Learned estimates of DFT results for possibly hypothetical materials (not calculations).

Calculations on Si on Ge's site in Al6Ge5 (R-3c) with ML-r²SCAN with HSE06 band edges (remark: further charges may be stable) yield a transition level ε(+1/0) measured from the VBM of 0.0 eV.
With ML-HSE06, we obtain for gallium replacing zinc (GaZn) in ordered Cd0.5Zn0.5S (Pmc2_1, orthorhombic) (remark: further charges may be stable) a transition level ε(+1/0) measured from the VBM of 2.6 eV.
Calculations on a sulfur-on-chromium antisite defect (SCr) in silver chromium sulfide AgCrS2 (R-3m, rhombohedral) with ML-DD-RSH-CAM (remark: further charges may be stable) yield a transition level ε(+1/0) measured from the VBM of 0.8 eV.
Calculations on lanthanum replacing silver (LaAg) in rubidium silver fluoride Rb3AgF7 (P4/mbm, tetragonal) with ML-r²SCAN with HSE06 band edges (remark: further charges may be stable) yield a transition level ε(+1/0) measured from the VBM of 0.9 eV.
With ML-r²SCAN with HSE06 band edges, we obtain for interstitial selenium (Se_i) in Zn4SeO3 (P-43m, cubic) (remark: further charges may be stable) a transition level ε(+1/0) measured from the VBM of 0.7 eV.
Calculations on Sr on Rb's site in RbH (Fm-3m) with ML-r²SCAN+rVV10 with HSE06 band edges (remark: further charges may be stable) yield a transition level ε(+1/0) measured from the VBM of 3.8 eV.
With ML-r²SCAN with HSE06 band edges, we obtain for bromine replacing phosphorus (BrP) in Ba3BO3P (P6_3/mmc, hexagonal) (remark: further charges may be stable) a transition level ε(+1/0) measured from the VBM of 2.1 eV.
With ML-DD-RSH-CAM, we obtain for the oxygen vacancy (VO) in zirconium tungsten oxide ZrW2O8 (P-3m1, trigonal) (remark: further charges may be stable) a transition level ε(+1/0) measured from the VBM of 4.7 eV.
With ML-r²SCAN with HSE06 band edges, we obtain for cobalt replacing arsenic (CoAs) in AsON (C2/m, monoclinic) (remark: further charges may be stable) a transition level ε(+1/0) measured from the VBM of 0.4 eV.
With ML-HSE06, we obtain for the germanium vacancy (VGe) in Ge3As2P (C2/m, monoclinic) (remark: further charges may be stable) a transition level ε(+1/0) measured from the VBM of 0.0 eV.
Calculations on the silicon vacancy (VSi) in Tl2Si2Se5 (Cmcm, orthorhombic) with ML-r²SCAN+rVV10 with HSE06 band edges (remark: further charges may be stable) yield a transition level ε(+1/0) measured from the VBM of 0.4 eV.
Calculations on the nitrogen vacancy (VN) in cubic AlN (F-43m, cubic) with ML-HSE06 (remark: further charges may be stable) yield a transition level ε(+1/0) measured from the VBM of 4.2 eV.